Machine-learning estimates (not simulated directly):

At the ML-r²SCAN level, amorphous Ta63Si31Ti6 oxide (remark: a learned potential made the glass) shows a formation energy per atom (ΔEf) of -2.9 eV atom⁻¹.